crystal; space group; functional; shear elastic modulus [GPa]
Ti9SnSi2C6; P-3m1; ML-DFT (r2SCAN); 136
rhombohedral Ti12Pt2Au4C9; No. 166; ML-DFT (r2SCAN); 96
tetragonal YSF; No. 129; ML-DFT (r2SCAN); 62
orthorhombic Bi3ScO7; No. 38; ML-DFT (r2SCAN); 53
Ba12Ni3As12P4Ru; Cm; ML-r2SCAN+rVV10; 25.1
Ca6Ag16C; Im-3m; ML-DFT (r2SCAN); 23.3
YCuIrWO8; P1; ML-r2SCAN+U; 60
CaY3ScCu8P8; R-3m; ML-DFT (r2SCAN); 61
orthorhombic KNa7Co14Ag2O32; No. 59; ML-r2SCAN+U; 43.2
Ag2Au7In2; Immm; ML-DFT (r2SCAN); 20.9
Ba2P2O7; P1; ML-DFT (r2SCAN); 23.9
orthorhombic CoNiIr; No. 63; ML-DFT (r2SCAN); 117
trigonal Hf2TiMn2Si; No. 156; ML-DFT (r2SCAN); 85
monoclinic MgFe2CuMo3O12; No. 7; ML-r2SCAN+U; 47.2
SrAg2SnSe4; I222; ML-r2SCAN+rVV10; 13.9
monoclinic Lu4Ti6P3N17; No. 8; ML-DFT (r2SCAN); 110
Ca3Cu2In4; C2/m; ML-DFT (r2SCAN); 28.4
orthorhombic La3Ce9Zn4Te8; No. 31; ML-r2SCAN+rVV10; 29.5
orthorhombic CrTi2S; No. 63; ML-DFT (r2SCAN); 84
tetragonal MnGe8As8Rh6W; No. 99; ML-DFT (r2SCAN); 83
rhombohedral YMn4Ga2Al; No. 166; ML-DFT (r2SCAN); 48.9
tetragonal Sr2AlN2; No. 135; ML-DFT (r2SCAN); 34.1
HfCuGa; P-6m2; ML-DFT (r2SCAN); 88
orthorhombic AgGaO2; No. 26; ML-DFT (r2SCAN); 27.1